{"compound": "Sc6CrTe2", "space_group": "P-62m", "method": "ML-r²SCAN", "elastic constant (C33) [GPa]": 97}